# Output of a DFT surrogate for possibly hypothetical materials (not first-principles results)

BaCdSn (space group P63mc, no. 186) by ML-r2SCAN+rVV10 -> K_0 37 GPa
RbNiSbF6 (space group P2221, no. 17) by ML-r2SCAN+U -> K_0 31 GPa
SrCuTe2 (space group P4/nmm) by ML-r2SCAN+rVV10 -> K_0 43 GPa
C8H10O8P2U (space group P21/c, no. 14) by ML-r2SCAN+rVV10 -> K_0 21 GPa